crystal; symmetry; case; functional; remark; result
W3Te2Se4; P-6m2; Se on W's site, in the growth that favours it most; ML-r2SCAN+rVV10 with HSE06 band edges; further charges may be stable; defect formation energy at mid-gap 3.6 eV
amorphous zirconium-germanium-antimony-selenium (4 at.% Zr, 12 at.% Ge, 32 at.% Sb and 52 at.% Se); -; -; ML-r2SCAN+rVV10; a learned potential made the glass; modulus of elasticity 22 GPa
AgAu2AlTe4(101) slab; No. 121; -; ML-RPBE; -; RPBE-calculated hydrogen adsorption energy ΔE_H* -0.1 eV
amorphous Si26.95La10.63Y0.38O45.29N16.75; -; -; ML-DFT-r2SCAN; a learned potential made the glass; energy of formation -2.6 eV atom⁻¹
Np4Ag2SeO10; No. 137; -; ML-DFT-r2SCAN; -; ΔHf -2.6 eV atom⁻¹
ErSb/4H-SiC(000-1); -; -; ML-DFT-r2SCAN; -; interface energy per unit area 1.9 J/m2
potassium peroxide; No. 19; N(O); ML-r2SCAN with HSE06 band edges; further charges may be stable; ε(0/−1) − Ev 3.3 eV
Ni(001) on LiGaO2(100) (β-NaFeO2 structure); -; -; ML-r2SCAN+rVV10 with HSE06 band edges; -; electron Schottky barrier 1.8 eV
KF(100)/FePt(100) interface, coincidence cell 4; -; -; ML-r2SCAN+rVV10; this method failed a lab check; ideal work of separation 0.8 J/m2
CuAu(101)–graphite-type C(0001) interface; -; -; ML-r2SCAN+rVV10; this method failed a lab check; ideal work of separation 0.5 J/m2
Hg2Ge2AsP3; C2; interstitial Li; ML-DFT-HSE06; further charges may be stable; ε(+1/0) − Ev 0.5 eV
In2Te; P-3m1; In and Te on each other's sites, charge: 0; ML-r2SCAN+rVV10; -; swap energy ΔE_swap for two nearby atoms 0.7 eV